1. Y2Ca3Sb4 (100) [P21/c]: ML-DFT (r2SCAN) γ_surf 0.6 J m⁻²
2. V3Cu5P4O17 [I4/mmm], (116) surface: ML-r2SCAN+U γ_surf 0.9 J m⁻²
3. La2AlP3 [Pnma], (101) surface: ML-DFT (r2SCAN) γ_surf 0.8 J m⁻²
4. MoRb2F8 (11-1) [C2/c]: ML-r2SCAN+U γ_surf 0.1 J m⁻²
5. RhCa3Ba (310) [Pmma]: ML-r2SCAN+rVV10 γ_surf 0.5 J m⁻²
6. Ga4LaBa3 (104) [P4/mmm]: ML-DFT (r2SCAN) γ_surf 0.6 J m⁻²
7. TaK9S8I6 (102) [P4]: ML-r2SCAN+rVV10 γ_surf 0.3 J m⁻²
8. Re4Pu3Al4NaO27 (010) [Pmc21]: ML-DFT (r2SCAN) γ_surf 0.7 J m⁻²
9. Cr5O4F22 [P3c1], (0001) surface: ML-r2SCAN+rVV10 γ_surf 0.1 J m⁻²
10. Zr4CAs2N [P-3m1], (01-12) surface: ML-DFT (r2SCAN) γ_surf 1.4 J m⁻²
11. Cu3Fe4 (01-1) [P-1]: ML-DFT (r2SCAN) γ_surf 2.0 J m⁻²
12. Zr2SrBa3Si2O12 (001) [Pc]: ML-DFT (r2SCAN) γ_surf 1.1 J m⁻²
13. Al3Sc2Ge2 (31-2) [C2/m]: ML-DFT (PBEsol) γ_surf 1.2 J m⁻²
14. K2Pm3Ca3ON (100) [P4mm]: ML-r2SCAN+rVV10 γ_surf 0.5 J m⁻²
15. RuTi3 [R-3m], (0001) surface: ML-DFT (r2SCAN) γ_surf 2.2 J m⁻²
16. AlTh5S4 (110) [I4/m]: ML-DFT (r2SCAN) γ_surf 1.0 J m⁻²
17. Be4SrO5 (100) [P21/c]: ML-DFT (r2SCAN) γ_surf 1.1 J m⁻²
18. RbTlI4 [C2/c], (110) surface: ML-r2SCAN+rVV10 γ_surf 0.2 J m⁻²
19. PaY2O2N (011) [Pmm2]: ML-DFT (r2SCAN) γ_surf 1.3 J m⁻²
20. Zn3Ru2La4 (001) [C2/m]: ML-DFT (r2SCAN) γ_surf 0.8 J m⁻²
21. Re3Mo5Lu4 (0001) [R-3m]: ML-DFT (r2SCAN) γ_surf 2.4 J m⁻²
22. Ir2RuB3 (22-41) [P-62m]: ML-DFT (r2SCAN) γ_surf 2.3 J m⁻²
23. CoWO7Se (110) [Pmn21]: ML-r2SCAN+U γ_surf 0.4 J m⁻²
24. MgCa3O4 (021) [Pmmn]: ML-DFT (r2SCAN) γ_surf 0.8 J m⁻²
25. Sr5Si3 (114) [I4/mcm]: ML-DFT (r2SCAN) γ_surf 0.7 J m⁻²
26. Pr12SiSe9O14 (110) [P21]: ML-DFT (r2SCAN) γ_surf 0.8 J m⁻²
27. Fe3Sc5 (12-32) [R3m]: ML-DFT (r2SCAN) γ_surf 1.4 J m⁻²
28. Nb3Te2 (401) [C2/m]: ML-r2SCAN+rVV10 γ_surf 0.6 J m⁻²
29. Ru3LaB2 (0001) [P6/mmm]: ML-DFT (r2SCAN) γ_surf 2.1 J m⁻²
30. Fe2AlMnAc4O12 (010) [Cmmm]: ML-r2SCAN+U γ_surf 1.3 J m⁻²
31. SnHg3Ba8Se12 (11-1) [P1]: ML-DFT (r2SCAN) γ_surf 0.4 J m⁻²
32. Sn4GaInNa2 (10-2) [P21]: ML-r2SCAN+rVV10 γ_surf 0.7 J m⁻²